Wherever a method is named below, the value is a machine-learned estimate of what it would give, not a calculation or measurement. Some random noise has been added.

The segregation energy (final minus initial energy as the dopant leaves the semiconductor interior for the best interface site) for substitutional B at the interface that SiGe(001) forms with La5Si3 (remark: an idealized interface), according to estimated r2SCAN, is -1.4 eV.
The estimated r2SCAN interfacial segregation energy (energy at the preferred interface site, taking the semiconductor interior as zero) for Ga on the Si sublattice at the SiGe(001) face beneath a layer of Ni2Si (remark: an idealized interface) is -0.3 eV.
Here the segregation energy for one F atom in an interstitial position at the buried interface of HfN (rock salt)-covered Si(111) (remark: an idealized interface) is given by estimated r2SCAN as -2.84 eV.
Going by estimated r2SCAN, the interface segregation energy for one Zr atom in an interstitial position sitting between the TaGe2 (CrSi2 type) film and the Si(001) surface (remark: an idealized interface) should be -1.9 eV.
The estimated r2SCAN functional places the segregation energy (dopant energy at the best interface site minus that inside the semiconductor) for the ErS/Si(111) interface with substitutional S on the Si site (remark: an idealized interface) at about -2.4 eV.
According to estimated r2SCAN, the minimum segregation energy (interface minus semiconductor interior, at the most favourable site) for a single Mn interstitial at the junction of Sc and SiGe(001) (remark: an idealized interface) equals -1.77 eV.
This section concerns substitutional Ga located at the Si(001)/amorphous Lu0.8Ti0.2O1.6 boundary (remark: an idealized interface; a learned potential made the glass), whose dopant segregation energy in estimated r2SCAN is 0.2 eV.
Estimated r2SCAN segregation energy for Mg occupying one Si site at the Si(001) face beneath a layer of YSb (rock salt) (remark: an idealized interface): about -2.69 eV.
For H at an interstitial site at the buried interface of Mo3Si (A15)-covered Ge(111) (remark: an idealized interface), we find the estimated r2SCAN segregation energy (best interface site versus semiconductor bulk, negative values favour pile-up) to be -1.3 eV.
